Q: What does ML-DFT (r2SCAN) give for amorphous V48Al27Si25 oxide (remark: a learned potential made the glass)?
A: The formation energy is -2.8 eV/atom.

Q: What does ML-DFT (r2SCAN) give for BaAg2Ge6Pd2Pt4 (space group No. 139)?
A: The bulk modulus is 115 GPa.

Q: What does ML-DD-RSH-CAM give for the point defect v_P in Cs3BP2 (space group No. 14) (remark: further charges may be stable)?
A: The transition level above valence band (0/-1) is 3.2 eV.

Q: What does ML-DFT (r2SCAN) give for the (151) facet of YCu4Si2 (space group No. 65)?
A: The work function is 4.2 eV.